Rough figures, taken from calculations and perturbed at random

The first-neighbour pair formed by one F atom in an interstitial position and the La-on-Hf substitution in monoclinic HfO2 was studied in approximate HSE06 (remark: the host may rearrange around La_Hf–F_i(0)), where its thermodynamic charge transition level (0/-2) from the valence band equals 2.07 eV.

The As_Si-Mg_Si complex in α-quartz SiO2 was studied in approximate HSE06, where its thermodynamic 0/-1 level above the valence band equals 2.29 eV.

A complex of Li at a Ga site and a Ti atom occupying a Ga site in β-Ga2O3 was studied in approximate HSE06, where its transition level above valence band (+2/+1) equals 0.59 eV.

Cu on Zn's site next to interstitial Li in wurtzite ZnO (P63mc) was studied in approximate HSE06, where its ε(+1/0) − E_V equals 1.83 eV.

Within approximate HSE06, the O_N substitutional defect as a nearest neighbour of C occupying one B site in cubic BN is found to have a +2/+1 charge-state transition energy above the VBM of 1.65 eV.

The nearest-neighbour pair of the H_i defect and a vacant F site in fluorite CaF2 was studied in approximate HSE06 (remark: the atom fills the vacancy), where its transition level for +2/0 relative to the VBM equals 4.63 eV.

La on Zr's site next to Y on Zr's site in HfZrO4 (Pc) (an ordered alloy) was studied in approximate HSE06 (remark: the host may rearrange around La_Zr–Y_Zr(+2); the host may rearrange around La_Zr–Y_Zr(+1)), where its location of ε(+2/+1) above the valence band edge equals 0.59 eV.

Lithium in place of one gallium atom beside carbon at a gallium site in wurtzite GaN was studied in approximate HSE06 (remark: the host may rearrange around C_Ga–Li_Ga(+2)), where its thermodynamic charge transition level (+2/+1) from the valence band equals 0.2 eV.

Ti at a site normally held by Al in the first coordination shell of Si occupying one Al site in α-Al2O3 was studied in approximate HSE06, where its thermodynamic charge transition level (-2/-3) from the valence band equals 8.2 eV.

A vacancy left by a missing Al atom directly beside the H interstitial in wurtzite AlN was studied in approximate HSE06, where its -1/-2 thermodynamic level (from VBM) equals 2.47 eV.

Within approximate HSE06, N on the O sublattice directly beside the F_O substitutional defect in orthorhombic Si2N2O (remark: F_O–N_O(-2) has rearranged away from the named sites) is found to have a thermodynamic charge transition level (0/-2) from the valence band of 4.41 eV.

The Te_As-V_Al pair in zinc-blende AlAs was studied in approximate HSE06, where its thermodynamic charge transition level (+1/0) from the valence band equals -0.08 eV.